{"formula": "Y9ZnIn6Ag2", "sg": "Cmcm", "xc": "ML-DFT (r2SCAN)", "C13 [GPa]": 48}
{"formula": "Hg3Te2S", "sg": "Cc", "case": "S self-interstitial, at the chemical potential limit most favorable to the defect", "xc": "ML-r2SCAN+rVV10 with HSE06 band edges", "remark": "further charges may be stable", "formation energy (charge +2, Fermi level at VBM) [eV]": 1.11}
{"formula": "Zn(PF6)2", "sg": "P-1", "xc": "ML-r2SCAN+U+rVV10", "C11 [GPa]": 57}
{"formula": "AlCa2Zn4", "sg": "Immm", "xc": "ML-DFT (r2SCAN)", "visible light transmission (VLT) through a 10 nm film [%]": 29.3}
{"formula": "Cu3NiGe4O12", "sg": "I4/mmm", "xc": "ML-r2SCAN+U", "m_dh* [m₀]": 7.8}
{"formula": "Sr2BiScO", "sg": "P4/mmm", "xc": "ML-r2SCAN+rVV10", "rms Fermi velocity ⟨v_F²⟩^(1/2) [×10⁵ m/s]": 3.79}
{"formula": "fcc Cu(100)/orthorhombic CaTiO3(010) junction", "xc": "ML-r2SCAN+rVV10", "minimum atom–atom distance between film and substrate [Å]": 2.01}
{"formula": "Zn2PbSe4", "sg": "I-4", "xc": "ML-DFT (r2SCAN)", "maximum e_31,f [C/m²]": 0.250}
{"formula": "NaTmZnWO6", "sg": "P21", "case": "at 300 K", "xc": "ML-DFT (r2SCAN)", "cutoff frequency for 90% of the phonon heat transport [1/cm]": 148}
{"formula": "Ho5AsS5", "sg": "C2/m", "xc": "ML-DFT (r2SCAN)", "product of resistivity and electron mean free path along the most favourable axis [×10⁻¹⁶ Ω m²]": 22.2}
{"formula": "InRu", "sg": "P4/nmm", "xc": "ML-DFT (r2SCAN)", "Young's modulus (Y) [GPa]": 132}
{"formula": "La3Na3N2O8", "sg": "Pbcn", "xc": "ML-r2SCAN shifted to the HSE06 gap", "Abbe number (ν_d)": 29.3}